Machine-learning estimates, not calculations

formula; space group; system; method; remark; result
TaC; Fm-3m; interstitial F, rock-salt; surrogate r2SCAN; -; migration energy 1.14 eV
zinc-blende GaAs; -; hafnium substituting for gallium paired with interstitial sodium; estimated HSE06; -; binding energy of the 0 complex 0.01 eV
4H-SiC; P63mc; As_Si-Bi_C pair; estimated HSE06; -; binding energy for all-neutral constituents 1.55 eV
GaN; P63mc; Fe atom at an interstitial site carrying total charge 0, wurtzite; ML-predicted r2SCAN; -; diffusion barrier 0.91 eV
m-ZrO2; -; one Sn atom in place of a host Zr atom and the La_Zr substitutional defect side by side; ML-predicted HSE06; -; binding energy (positive if they attract) (La_Zr(-1) + Sn_Zr(0) → La_Zr–Sn_Zr(-1)) 0.24 eV
wurtzite AlN; -; nearest-neighbor pair of a tin atom occupying an aluminum site and a germanium atom occupying an aluminum site; ML-estimated HSE06; -; binding energy at E_F = the valence band's top -0.55 eV
zinc-blende ZnSe; -; +4 state of Ge_i; surrogate r2SCAN; -; activation energy for migration 1.62 eV
zinc-blende GaP; F-43m; complex of Te in place of one P atom and a Be_i interstitial; ML-predicted HSE06; -; binding energy (positive if they attract) (Te_P(+1) + Be_i(0) → Te_P–Be_i(+1)) 0.26 eV
α-quartz SiO2; -; empty Si lattice site paired with a single C atom replacing O at nearest-neighbour distance; estimated HSE06; -; pair binding energy (C_O(-1) + v_Si(-2) → C_O–v_Si(-3)) 3.58 eV
BAs; F-43m; vacancy-mediated K diffusion, zinc-blende, on B's site, paired with a vacancy of B, charge +1; estimated r2SCAN; -; energy barrier for diffusion (excluding formation) 3.61 eV
HfZrO4; Pc; vacancy on the Hf sublattice next to La substituting for Zr, an ordered alloy; ML-estimated HSE06; shallow levels aren't counted; ε(0/-1) referenced to the valence band edge 1.08 eV
Al2O3; C2/m; Cu migration by the interstitial mechanism, θ-phase, charge +2; surrogate r2SCAN; -; migration barrier 0.31 eV